- In2Ti6N7 (No. 166): ML-DFT-r2SCAN formation energy per atom -1.55 eV atom⁻¹